Estimated by a model fitted to DFT

{"compound": "c-silicon", "system": "substitutional boron complexed with vanadium at an interstitial site", "method": "ML-HSE06", "remark": "shallow levels aren't counted", "transition level above valence band (+1/0) [eV]": 0.83}
{"compound": "monoclinic HfO2", "system": "La_Hf-Si_O pair", "method": "ML-estimated HSE06", "remark": "shallow levels aren't counted", "thermodynamic -2/-3 level above the valence band [eV]": 3.97}
{"compound": "4H-SiC", "space_group": "P63mc", "system": "extra Cr atom between lattice sites as a nearest neighbour of Cd on the Si sublattice", "method": "ML-predicted HSE06", "remark": "shallow levels aren't counted", "+1/0 ionization level above the VBM [eV]": 0.49}
{"compound": "β-Ga2O3", "system": "gallium at an oxygen site paired with an extra, interstitial chromium atom", "method": "ML-predicted HSE06", "remark": "shallow levels aren't counted", "position of the +5/+3 level above the VBM [eV]": 1.83}
{"compound": "wurtzite GaN", "system": "lithium at the gallium position paired with a vanadium interstitial defect", "method": "surrogate HSE", "remark": "shallow levels aren't counted", "(+1/0) donor level above the valence band [eV]": 2.4}
{"compound": "cubic AlAs", "system": "Ni interstitial as a nearest neighbour of one Ga atom in place of a host Al atom", "method": "estimated HSE06", "remark": "shallow levels aren't counted", "ε(+2/+1) − E_V [eV]": 0.22}
{"compound": "wurtzite AlN", "space_group": "P63mc", "system": "single As atom replacing N directly beside C substituting for N", "method": "ML-predicted HSE06", "remark": "shallow levels aren't counted", "ε(+3/+2) referenced to the valence band edge [eV]": 0.58}
{"compound": "monoclinic ZrO2", "space_group": "P21/c", "system": "Ni substituting for Zr with Ni occupying one Zr site as its nearest neighbour", "method": "ML-HSE06", "remark": "shallow levels aren't counted", "ε(0/-1) − E_V [eV]": 1.55}
{"compound": "h-BN", "space_group": "P63/mmc", "system": "nearest-neighbor pair of substitutional Sc on the B sublattice and a Ca_B substitution", "method": "ML-estimated HSE06", "remark": "shallow levels aren't counted", "transition level above valence band (0/-1) [eV]": 2.45}
{"compound": "cubic ZnS", "system": "Sb at a site normally held by Zn as a nearest neighbour of the Sb_Zn substitutional defect", "method": "surrogate HSE06", "remark": "shallow levels aren't counted", "transition level above valence band (0/-1) [eV]": 2.89}
{"compound": "InGaZnO4", "space_group": "P2/m", "system": "complex of the Li_In substitutional defect and an interstitial Be atom at nearest-neighbour separation, an ordered alloy", "method": "ML-HSE06", "remark": "shallow levels aren't counted", "location of ε(+1/0) above the valence band edge [eV]": 0.35}
{"compound": "cubic Y2O3", "space_group": "Ia-3", "system": "nearest-neighbor pair of Si at an Y site and substitutional Li on the Y sublattice", "method": "surrogate HSE06", "remark": "shallow levels aren't counted", "+1/0 charge-state transition energy above the VBM [eV]": 1.35}
{"compound": "α-Al2O3", "system": "first-neighbour pair formed by Sc at a site normally held by Al and the P-on-Al substitution", "method": "ML-HSE06", "remark": "shallow levels aren't counted", "+2/0 level relative to the VBM [eV]": 4.71}
{"compound": "zinc-blende GaAs", "space_group": "F-43m", "system": "Cr at an interstitial site and interstitial F side by side", "method": "estimated HSE06", "remark": "shallow levels aren't counted", "transition level above valence band (0/-1) [eV]": 1.3}
{"compound": "quartz-type GeO2", "system": "complex of a C_O substitution and F replacing an O atom", "method": "ML-estimated HSE06", "remark": "shallow levels aren't counted", "position of the +3/+1 level above the VBM [eV]": 1.57}
{"compound": "hexagonal La2O3", "system": "one Zr atom in place of a host La atom as a nearest neighbour of the S_O substitutional defect", "method": "ML-predicted HSE06", "remark": "shallow levels aren't counted", "energy of the +7/+5 transition above the valence band top [eV]": 1.03}
{"compound": "wurtzite ZnO", "space_group": "P63mc", "system": "nearest-neighbor pair of a hafnium atom occupying a zinc site and carbon at a zinc site", "method": "surrogate HSE06", "remark": "shallow levels aren't counted", "transition level for +2/+1 relative to the VBM [eV]": 2.24}
{"compound": "α-quartz SiO2", "system": "Sn_Si-V_O pair", "method": "ML-estimated HSE06", "remark": "shallow levels aren't counted", "energy of the 0/-1 transition above the valence band top [eV]": 6.23}
{"compound": "orthorhombic Si2N2O", "system": "complex of a vacant Si site and one Mg atom in place of a host Si atom at nearest-neighbour separation", "method": "ML-estimated HSE06", "remark": "shallow levels aren't counted", "position of the -2/-4 level above the VBM [eV]": 3.75}
{"compound": "hafnon, HfSiO4", "system": "nearest-neighbour pair of one Cl atom in an interstitial position and Cd on the Si sublattice", "method": "estimated HSE06", "remark": "shallow levels aren't counted", "ε(0/-1) − E_V [eV]": 1.68}
{"compound": "diamond (C)", "system": "tin substituting for carbon paired with a sodium interstitial", "method": "estimated HSE06", "remark": "shallow levels aren't counted", "transition level above valence band (+1/-1) [eV]": 5.09}
{"compound": "In0.5Ga0.5As, with In and Ga in alternate (001) planes (the real alloy is mostly random)", "system": "one Mn atom in an interstitial position with an interstitial H atom as its nearest neighbour", "method": "ML-estimated HSE06", "remark": "shallow levels aren't counted", "location of ε(+2/+1) above the valence band edge [eV]": 0.22}
{"compound": "tungstenite (WS2)", "space_group": "P63/mmc", "system": "one O atom in place of a host S atom in the first coordination shell of a single Ga atom replacing S", "method": "estimated HSE06", "remark": "shallow levels aren't counted", "transition level above valence band (+1/0) [eV]": 0.26}
{"compound": "zinc-blende CdTe", "system": "Ti_Cd-V_Cd pair", "method": "ML-estimated HSE06", "remark": "shallow levels aren't counted", "ε(+2/0) − E_V [eV]": 0.08}
{"compound": "fluorite CaF2", "system": "Ga on Ca's site next to Nb on Ca's site", "method": "ML-predicted HSE06", "remark": "shallow levels aren't counted", "ε(+4/+3) − E_V [eV]": 2.85}
{"compound": "zinc-blende SiGe", "space_group": "F-43m", "system": "Ga_Si-N_Ge complex, an ordered alloy", "method": "ML-estimated HSE06", "remark": "shallow levels aren't counted", "position of the 0/-1 level above the VBM [eV]": 0.89}
{"compound": "germanium", "system": "Hf-on-Ge substitution in the first coordination shell of the C_i defect", "method": "ML-predicted HSE06", "remark": "shallow levels aren't counted", "0/-1 thermodynamic level (from VBM) [eV]": 0.67}
{"compound": "rhombohedral perovskite LaAlO3", "system": "Sb at a site normally held by La adjacent to an interstitial F atom", "method": "ML-predicted HSE06", "remark": "shallow levels aren't counted", "transition level above valence band (+3/+2) [eV]": 0.16}
{"compound": "wurtzite BeO", "system": "Hf on Be's site next to a vacancy of Be", "method": "ML-predicted HSE06", "remark": "shallow levels aren't counted", "(0/-1) level measured from the valence band maximum [eV]": 7.8}
{"compound": "ZB InP", "system": "complex of interstitial Ni and P on the In sublattice at nearest-neighbour separation", "method": "ML-HSE06", "remark": "shallow levels aren't counted", "transition level above valence band (+1/0) [eV]": 0.86}
{"compound": "tetragonal SrTiO3", "system": "S_O-Y_Ti complex", "method": "ML-HSE06", "remark": "shallow levels aren't counted", "thermodynamic charge transition level (+1/-1) from the valence band [eV]": 1.6}
{"compound": "HfZrO4", "space_group": "Pc", "system": "Ga at a site normally held by Hf directly beside As occupying one O site, an ordered alloy", "method": "ML-predicted HSE06", "remark": "shallow levels aren't counted", "transition level above valence band (+2/0) [eV]": 2.6}